Estimated by a model fitted to DFT

formula; functional; remark; result
R-3m TlBiS2(01-12) on R-3m KLaO2(0001); surrogate r2SCAN+rVV10; -; interface separation energy 0.27 J/m²
RbLaSe2 (0001) with a ZrN (100) overlayer; surrogate r2SCAN+rVV10; this method failed a lab check: work of separation; interface separation energy 0.21 J/m²
Pm-3m Ni3Ge(111) on F-43m CdSe(100); surrogate r2SCAN+rVV10; this method failed a lab check: work of separation; interface separation energy 1.74 J/m²
I4/m Nb4N5(001) on Fm-3m Au(111); surrogate r2SCAN+rVV10; -; interface separation energy 1.71 J/m²
LaCuO2 (01-12) with an AlN (10-10) overlayer; surrogate r2SCAN+rVV10; -; interface separation energy 1.66 J/m²
P63/mmc Nb2GaC(0001) on Pm-3m TmTl(110); surrogate r2SCAN+rVV10; -; interface separation energy 3.18 J/m²
CsCl (110) with a Mg (0001) overlayer; surrogate r2SCAN+rVV10; this method failed a lab check: work of separation; interface separation energy 0.21 J/m²
P63/mmc Be(10-11) on P63mc GaN(10-10); surrogate r2SCAN+rVV10; this method failed a lab check: work of separation; interface separation energy 2.13 J/m²
B2O3 (01−11)–Ag (111) interface; surrogate r2SCAN+rVV10; this method failed a lab check: a work of adhesion's change between two substrates; work of interfacial separation per unit area 0.34 J/m²
Al (100) with a CuAu3 (100) overlayer; surrogate r2SCAN+rVV10; -; interface separation energy 3.46 J/m²
InAs (110) with a LaLuO3 (111) overlayer; surrogate r2SCAN+rVV10; -; interface separation energy 0.59 J/m²
LiCl (110)–Hf (0001) interface; surrogate r2SCAN+rVV10; this method failed a lab check: a work of adhesion's change between two substrates; work of interfacial separation per unit area 0.79 J/m²